Crystal; Space group; System; Theory; Remark; Result
monoclinic La5Al3Co9SiW; Pm, no. 6; -; ML-DFT (r2SCAN); -; shear modulus 34.0 GPa
cubic Ti3Zn; Pm-3m, no. 221; (110) face; ML-DFT (r2SCAN); -; surface energy 2.13 J/m²
tetragonal CaSr4Au2O8; I4/mmm, no. 139; vacancy on the Au sublattice; ML-r2SCAN with HSE06 band edges; further charges may be stable; transition level above valence band (0/-1) 1.44 eV
V2AsO6; Pc; -; ML-r2SCAN+U; -; shear modulus 112 GPa